Estimates, from a fitted model

Columns: ML-estimated forbidden gap [eV]; ML-estimated thermal conductivity [W/(m K)]
EuTlSe2, 1.1 1.0
Ag₃Fe₂HfRbSe₇, 0.65 0.65
BaClF₃Ni, 4.4 1.7
CsBa₀.₉Ca₀.₁Br₃ (cesium barium calcium bromide), 6.4 0.51
Dy₃Al₀.₅Ge₀.₀₄Si₀.₉₆S₇, 2.6 1.0
Ag₂AsNa₃S₈Sb₂, 2.0 0.45
Ba₂As₁.₈Sb₀.₂Se₅, 1.4 0.55
LiCl₀.₉₅O₀.₀₅, 8.7 2.8
Ge₂SrTe₅, 0.64 0.71
CsPb₂Cl₀.₇₅Br₄.₂₅, 3.8 0.29
Ca₀.₇₅Zn₀.₂₅O (calcium zinc oxide), 5.1 5.6
Sr₁.₉₆Ba₀.₀₄MnAg₁.₈₆Se₂O₂, 1.3 1.3
NiTaO3, 2.7 3.8
Ag₄Nb₆S₁₇ (silver niobium sulfide), 0.9 1.0
TmBS3, 2.8 2.2
La0.14Bi0.86TaO4 (P21/c), 3.4 1.3
CsLaTe₂ (cesium lanthanum telluride), 2.6 1.2
AgIn₀.₉₈Sn₀.₀₂S₂ (silver indium tin sulfide), 1.9 1.3
Li₀.₉₄Zn₀.₀₆NbO₃ (lithium zinc niobium oxide), 3.8 3.6
FeO₇Si₂Y, 2.8 5.1
BiBrN₂Pb, 1.4 1.4
CsBi₃Se₄.₉Te₀.₁, 0.42 0.50
BaTi3CuO8, 2.2 2.0
Ho₀.₂Tb₀.₈CrO₃ (holmium terbium chromium oxide), 3.1 3.3